# Neural-network predictions for real and hypothetical materials (not first-principles results)

| Formula | Space group | Case | Method | Remark | Result |
|---|---|---|---|---|---|
| trigonal Zr(SeO₃)₂ (zirconium selenite) | P3̄m1 | - | ML-r²SCANh | - | electronic contribution to the dielectric constant 3.37 |
| YVO₄(100)–Pd(111) interface | - | - | ML-r²SCAN+rVV10 with HSE06 band edges | - | Schottky barrier to the conduction band 0.81 eV |
| amorphous Ga42Ge3Ti40S15 | - | - | ML-r²SCAN+rVV10 | a learned potential made the glass | modulus of elasticity in tension 114 GPa |
| Pu3Co | Cmcm | (010) surface | ML-r²SCAN | - | surface energy 1.03 J/m^2 |
| Ti4Nb4GaSb3C4 | P4mm | (110) surface | ML-r²SCAN | - | surface energy 1.42 J/m^2 |
| orthorhombic Co1 Fe5 Hf6 | Cmmm | - | ML-r²SCAN | - | bare plasma frequency ω_pl 3.50 eV |
| trigonal Au1 Ga4 La4 Ni1 Sr4 Ti2 | P3m1 | - | ML-r²SCAN | - | bare plasma frequency ω_pl 1.46 eV |
| Ge₃₂As₄₄Se₂₄ glass | - | - | ML-r²SCAN+rVV10 | a learned potential made the glass | modulus of elasticity in tension 34.6 GPa |
| monoclinic Be1 H3 K1 | P2₁/c | - | ML-r²SCAN+rVV10 | - | predicted band gap 4.90 eV |
| film of Co₂FeAl(100) on SrO(100) | - | - | ML-r²SCAN+rVV10 | this method failed a lab check | work of interfacial separation 1.14 J/m^2 |
| monoclinic Ca2 Fe1 Mo1 Nb2 O10 | P2₁/c | - | ML-r²SCAN+U | - | hole effective mass m_h* 9.1 m_e |
| triclinic Ba1 F2 O7 Si2 Y2 | P1̄ | aluminum at the silicon position, in the growth environment that most promotes this defect | ML-r²SCAN with HSE06 band edges | further charges may be stable | formation energy with the Fermi level at midgap -0.23 eV |